These calculated values have been blurred a little, so none is exact

Al2O3 (R-3c), Sn hopping via vacancies, corundum, on Al's site, paired with a vacancy of Al, charge -2 by approximate r2SCAN (remark: 1 of the search's elastic bands or relaxations gave no result, which could hide a lower path) => migration barrier (within the (0 0 1) plane) 1.87 eV